Surrogate-model predictions

ML-estimated HSE06 hybrid DFT run on 2H-MoS2 (space group P63/mmc), Br on S's site next to P on S's site finished: binding energy of the complex (E_F at the VBM, positive means attraction) = 0.39 eV
ML-HSE06 hybrid DFT run on sinoite (Si2N2O), (Ag_Si–Li_i) defect complex finished: binding energy of the complex ((Ag_Si-Li_i)⁰ formed from Ag_Si⁻ + Li_i⁺, positive means attraction) = 1.63 eV
surrogate HSE06 hybrid DFT run on diamond-cubic Ge (space group Fd-3m), Si on Ge's site next to interstitial Na finished: binding energy of the complex (neutral pair from neutral constituents, positive means attraction) = -0.01 eV
ML-estimated HSE06 hybrid DFT run on monoclinic ZrO2 (space group P21/c), Hf on Zr's site next to P on O's site finished: binding energy of the complex ((Hf_Zr-P_O)²⁺ formed from Hf_Zr⁰ + P_O²⁺, positive means attraction) = 0.06 eV
ML-predicted HSE06 hybrid DFT run on baddeleyite-type HfO2, (As_O–Cu_i) defect complex finished: binding energy of the complex ((As_O-Cu_i)⁵⁺ formed from As_O³⁺ + Cu_i²⁺, positive means attraction) = -0.74 eV
estimated HSE06 hybrid DFT run on hexagonal GaN, (Cu_Ga–Li_i) defect complex finished: binding energy of the complex ((Cu_Ga-Li_i)⁻ formed from Cu_Ga²⁻ + Li_i⁺, positive means attraction) = 1.56 eV
surrogate HSE06 hybrid DFT run on hafnon (HfSiO4), (In_Si–Ni_i) defect complex finished: binding energy of the complex ((In_Si-Ni_i)⁻ formed from In_Si⁻ + Ni_i⁰, positive means attraction) = 0.42 eV
estimated HSE06 hybrid DFT run on cubic GaAs, (Li_Ga–Na_i) defect complex finished: binding energy of the complex ((Li_Ga-Na_i)⁻ formed from Li_Ga²⁻ + Na_i⁺, positive means attraction) = 0.89 eV
ML-HSE06 hybrid DFT run on zinc-blende GaP, (Sr_Ga–V_Ga) defect complex finished: binding energy of the complex ((Sr_Ga-V_Ga)⁻ formed from Sr_Ga⁻ + V_Ga⁰, positive means attraction) = 1.15 eV
ML-HSE06 hybrid DFT run on diamond cubic Si (space group Fd-3m, cubic), (Fe_Si–Ni_Si) defect complex finished: binding energy of the complex ((Fe_Si-Ni_Si)⁺ formed from Fe_Si⁺ + Ni_Si⁰, positive means attraction) = 0.79 eV
ML-HSE06 hybrid DFT run on 2H-WSe2 (space group P63/mmc), P on Se's site next to Zr on W's site finished: binding energy of the complex ((P_Se-Zr_W)⁰ formed from P_Se⁰ + Zr_W⁰, positive means attraction) = 0.28 eV
ML-predicted HSE06 hybrid DFT run on 4H-SiC, (Sr_Si–O_i) defect complex finished: binding energy of the complex (E_F at the CBM, positive means attraction) = -0.46 eV